Surrogate-model predictions

According to ML-predicted HSE06, a complex of a F atom occupying an O site and an extra, interstitial Cl atom in hexagonal La2O3 (P-3m1) has a binding energy evaluated at the conduction band's bottom of 0.74 eV.
According to ML-estimated HSE06, the Na_Mo-Se_S complex in 2H-MoS2 (P63/mmc) has a binding energy, neutral complex from neutral partners of 0.25 eV.
According to surrogate HSE06, the 1NN complex of Ba at a site normally held by In with substitutional S on the As site in CuAu-I ordered InGaAs2 (P-4m2) (an ordered alloy) has a E_B (neutral) of 1.31 eV.
At the ML-HSE06 level, a nearest-neighbor pair of a Na_i interstitial and substitutional fluorine on the oxygen sublattice in monoclinic HfO2 (P21/c) shows a binding energy when E_F lies at mid-gap of -0.17 eV.
At the estimated HSE06 level, a single Si atom replacing O in the first coordination shell of the Zr-on-Ge substitution in alpha-quartz GeO2 shows a binding energy (attraction positive) for Si_O(+4) + Zr_Ge(+1) → Si_O–Zr_Ge(+5) of 1.77 eV.
At the surrogate HSE06 level, Si on Ge's site next to Zn on Ge's site in diamond-cubic Ge shows a fixed-charge binding energy for Si_Ge(0) + Zn_Ge(-2) → Si_Ge–Zn_Ge(-2) of -0.05 eV.
According to surrogate HSE06, substitutional Be on the Sn sublattice next to a Nb atom occupying a Sn site in cassiterite (SnO2) has a binding energy (positive if they attract) (Be_Sn(+1) + Nb_Sn(+1) → Be_Sn–Nb_Sn(+2)) of 0.12 eV.
According to ML-HSE06, a N_i interstitial beside a Be_Al substitution in w-AlN has a complex binding energy for total charge 0 of 1.68 eV.